Machine-learning estimates, not calculations

When vanadium diffusing interstitially in tetragonal tin monoxide (2+ charge state) is calculated with ML-predicted HSE06, the migration barrier is 1.11 eV.
We ran estimated r2SCAN on Se diffusing interstitially in tetragonal strontium titanate (6+ charge state) and found that its migration barrier is 2.94 eV.
When vacancy-assisted diffusion of substitutional Nb on C sites in rock salt titanium carbide is calculated with ML-predicted r2SCAN, the migration barrier is 4.91 eV.
We ran estimated r2SCAN on vacancy-assisted diffusion of substitutional Se on N sites in orthorhombic disilicon dinitride oxide (2+ charge state) and found that its migration barrier is 4.45 eV.
We ran surrogate r2SCAN on Na diffusing interstitially in rhombohedral yttrium oxyfluoride (1+ charge state) and found that its migration barrier is 1.91 eV.
When vacancy-assisted diffusion of substitutional Se on N sites in β-silicon nitride (neutral charge state) is calculated with ML-HSE06, the migration barrier is 5.39 eV.
We ran surrogate r2SCAN on La diffusing interstitially in zinc blende gallium antimonide (3+ charge state) and found that its migration barrier is 1.29 eV.
We ran estimated HSE06 on vacancy-assisted diffusion of substitutional Fe on Sn sites in rutile tin dioxide (3- charge state) and found that its migration barrier is 2.52 eV.
When Ta diffusing interstitially in 3C-silicon carbide (neutral charge state) is calculated with ML-predicted HSE06, the migration barrier is 1.56 eV.
When Ge diffusing interstitially in zinc blende indium phosphide (1+ charge state) is calculated with ML-predicted HSE06, the migration barrier is 1.02 eV.
We ran ML-r2SCAN on F migration by the vacancy mechanism in Co [P63/mmc] (hcp, on Co's site, paired with a vacancy of Co) and found that its migration barrier is 0.73 eV.
We ran ML-estimated r2SCAN on Zn diffusing interstitially in diamond-cubic carbon (neutral charge state) and found that its migration barrier is 2.31 eV.
When vacancy-assisted diffusion of substitutional W on Si sites in C54 titanium disilicide is calculated with ML-predicted r2SCAN, the migration barrier is 1.74 eV.
We ran surrogate r2SCAN on Br diffusing interstitially in zinc blende ZnTe (1- charge state) and found that its migration barrier is 0.94 eV.
We ran ML-estimated r2SCAN on Cu migration by the interstitial mechanism in Ge [Fd-3m] (diamond-cubic, charge 0) and found that its migration barrier is 0.11 eV.
When vacancy-assisted diffusion of substitutional P on O sites in corundum alumina (1- charge state) is calculated with ML-estimated HSE06, the migration barrier is 4.92 eV.
We ran ML-r2SCAN on Cd migration by the interstitial mechanism in Sc2O3 [Ia-3] (bixbyite, charge 0) and found that its migration barrier is 0.89 eV.
When Nb migration by the interstitial mechanism in La2O3 [P-3m1] (hexagonal, charge +5) is calculated with ML-estimated r2SCAN, the migration barrier is 2.13 eV.
We ran ML-predicted r2SCAN on Ta diffusing interstitially in wurtzite aluminum nitride (neutral charge state) and found that its migration barrier is 1.6 eV.
When P migration by the interstitial mechanism in InGaZnO4 [P2/m] (ordered crystalline, charge +3) is calculated with surrogate HSE06, the migration barrier is 1.73 eV.
When Cd diffusing interstitially in monoclinic zirconia (neutral charge state) is calculated with estimated r2SCAN, the migration barrier is 2.11 eV.
We ran ML-estimated r2SCAN on Zr diffusing interstitially in fluorite-type calcium fluoride (2+ charge state) and found that its migration barrier is 2.19 eV.
We ran ML-r2SCAN on Hf diffusing interstitially in bulk 2H-tungsten diselenide (2+ charge state) and found that its migration barrier is 1.73 eV.
We ran ML-predicted HSE06 on Fe diffusing interstitially in monoclinic hafnium oxide (4+ charge state) and found that its migration barrier is 3 eV.